Estimated by a model fitted to DFT

monoclinic ZrO2 (P21/c), Ba on Zr's site next to interstitial H / surrogate HSE06 / defect-pair binding energy for Ba_Zr(-2) + H_i(+1) → Ba_Zr–H_i(-1): 0.71 eV
m-HfO2, complex of Fe at a site normally held by Hf and a single Cu interstitial at nearest-neighbour separation / estimated HSE06 / binding energy (positive if they attract) (Fe_Hf(-1) + Cu_i(+1) → Fe_Hf–Cu_i(0)): 1.02 eV
4H-SiC, Sn in place of one Si atom next to an extra, interstitial Cl atom / ML-HSE06 / neutral-state association energy: 0.03 eV
alpha-Al2O3, Si replacing an O atom next to a Cr_i interstitial / ML-HSE06 / binding energy (attraction positive) for Si_O(-2) + Cr_i(+1) → Si_O–Cr_i(-1): 2.53 eV